amorphous Hf0.6La0.4O1.8 on a Si substrate; ML-r2SCAN with hybrid band edges (remark: a learned potential made the glass; this method failed a lab check); electron barrier 1.74 eV